Surrogate-model predictions for real and hypothetical materials (not calculations)

At the ML-r2SCAN+rVV10 with HSE06 band edges level, the WS$_{2}$ monolayer/Bi(01$\bar{1}$2) interface (remark: this method failed a lab check) shows an n-SBH of 0.52 eV. According to ML-r2SCAN+rVV10 with HSE06 band edges, the ZrNCl monolayer/V(110) interface (remark: this method failed a lab check) has an n-SBH of -0.18 eV. At the ML-r2SCAN+rVV10 with HSE06 band edges level, monolayer SnSe2 on TiN(100) (remark: this method failed a lab check) shows an n-SBH of 0.01 eV. According to ML-r2SCAN+rVV10 with HSE06 band edges, the BiOBr monolayer/NiTe$_{2}$ interface (remark: this method failed a lab check) has an n-SBH of -0.15 eV. According to ML-r2SCAN+rVV10 with HSE06 band edges, the PtS$_{2}$ monolayer/AuAl$_{2}$(111) interface (remark: this method failed a lab check) has an n-SBH of 1.02 eV. At the ML-r2SCAN+rVV10 with HSE06 band edges level, the MoSi$_{2}$N$_{4}$ monolayer/Mo(110) interface (remark: this method failed a lab check) shows an n-SBH of -0.05 eV. According to ML-r2SCAN+rVV10 with HSE06 band edges, the Bi$_{2}$Te$_{3}$ monolayer/Rh(111) interface (remark: this method failed a lab check) has an n-SBH of -0.59 eV. According to ML-r2SCAN+rVV10 with HSE06 band edges, monolayer WS2 on Ti2CCl2 (remark: this method failed a lab check) has an n-SBH of 0.94 eV. According to ML-r2SCAN+rVV10 with HSE06 band edges, the InSe monolayer/Pt(100) interface (remark: this method failed a lab check) has an n-SBH of 0.64 eV. According to ML-r2SCAN+rVV10 with HSE06 band edges, the MoSi$_{2}$N$_{4}$ monolayer/graphite interface (remark: this method failed a lab check) has an n-SBH of 0.98 eV. According to ML-r2SCAN+rVV10 with HSE06 band edges, the SnSe$_{2}$ monolayer/ZrSiSe interface (remark: this method failed a lab check) has an n-SBH of 0.21 eV. According to ML-r2SCAN+rVV10 with HSE06 band edges, the MoSSe monolayer (S side down)/Mo(110) interface (remark: this method failed a lab check) has an n-SBH of 0.65 eV. At the ML-r2SCAN+rVV10 with HSE06 band edges level, the MoSe$_{2}$ monolayer/Ir(111) interface (remark: this method failed a lab check) shows an n-SBH of 0.90 eV. According to ML-r2SCAN+rVV10 with HSE06 band edges, the SnO monolayer/RuAl(110) interface (remark: this method failed a lab check) has an n-SBH of 1.87 eV. At the ML-r2SCAN+rVV10 with HSE06 band edges level, monolayer h-BN on TiTe2 (remark: this method failed a lab check) shows an n-SBH of 3.83 eV. At the ML-r2SCAN+rVV10 with HSE06 band edges level, monolayer α-In2Se3 (tetrahedral In down) on WSi2(110) (remark: this method failed a lab check) shows an n-SBH of 0.15 eV.